- Mg7HgPo4Bi4 [C2, no. 5]: ML-DFT-r2SCAN formation energy -0.4 eV per atom
- BaGeTeSe2 [Pnma, no. 62], (001) facet: ML-DFT-r2SCAN ionization energy 5.0 eV
- SrHfP2 [Cmm2, no. 35]: ML-DFT-HSE06 estimated band gap 0.0 eV
- Cr [Im-3m, no. 229], Te as a dilute alloying solute: ML-DFT-r2SCAN heat of solution from its element 2.2 eV
- solid solution of oxygen in titanium at a temperature of 800 K: ML-DFT-r2SCAN free energy of segregation to grain boundaries -0.1 eV
- β-(InxGa1−x)2O3 (x = 0.125)/β-(AlxGa1−x)2O3 (x = 0.625) heterojunction (substrate: β-AlIn0.5Ga0.5O3(001)): an ML model of a dielectric-dependent hybrid + spin-orbit coupling (remark: this method failed a lab check) hole barrier from the first layer into the second 0.2 eV
- BaLaO2(O2) [Cm]: ML-DFT-HSE06 estimated band gap 1.4 eV
- Ti10Fe5Co3Au2 [Fm-3m], (100) surface: ML-DFT-r2SCAN surface energy 2.2 J/m²
- Sr2SiO3Cl2 [I4/m, no. 87]: ML-DFT-r2SCAN formation energy -3.1 eV per atom
- hexagonal HgO: ML-HSE06+D3 formation energy -0.3 eV per atom
- Sr0.5Pb0.5Hf0.25Ti0.75O3/LaScO3 heterojunction (substrate: K0.5Na0.5NbO3(001)): an ML model of a dielectric-dependent hybrid + spin-orbit coupling (remark: this method failed a lab check) hole barrier from the first layer into the second 0.9 eV
- Fm-3m SnF3(100) on 4H SiC(10-10): ML-r2SCAN+rVV10 with HSE06 band edges valence offset (film less substrate) -1.1 eV
- Ga3Nb/Al2O3, with 2 O/nm² at the interface: ML-DFT-r2SCAN (remark: a learned potential made the glass; this method failed a lab check) effective work function 4.4 eV
- amorphous Ti53B47 oxynitride with 40% N: ML-r2SCAN+rVV10 (remark: a learned potential made the glass) formation energy -2.2 eV/atom
- Al(111) coating on LiYF4(101): ML-r2SCAN+rVV10 (remark: this method failed a lab check) work of separation 0.4 J/m²
- W(PO4)2 [P-3m1, no. 164]: ML-r2SCAN+rVV10 hole mass 5 m_e
- Ag2Hg2SiS5 [P-4], (100) surface: ML-DFT-r2SCAN surface energy 0.3 J/m²
- AgAlTe2(101) covered by K2Te(111): ML-r2SCAN+rVV10 with HSE06 band edges valence offset (film less substrate) 0.2 eV
- Na2AlCuO4 [R3, no. 146], (0001) facet: ML-r2SCAN+U+rVV10 ionization energy 4.0 eV
- Os4Al4Ge3 [P-4c2, no. 116]: ML-DFT-r2SCAN hole mass 0.5 m_e
- K2U2TiS6 [C2/m, no. 12], (101) facet: ML-r2SCAN+rVV10 surface energy 0.6 J/m²
- amorphous 52.7In2O3–24.4HfO2–22.9ZrO2 (mol%): ML-DFT-r2SCAN (remark: a learned potential made the glass) static dielectric constant 18
- P42/mnm IrO2(100) on R-3m NaYS2(0001): ML-r2SCAN+rVV10 (remark: this method failed a lab check) work of separation 0.6 J/m²
- ThPd2 [I4/mmm], (001) surface: ML-DFT-r2SCAN adsorption energy of S by r2SCAN -2.5 eV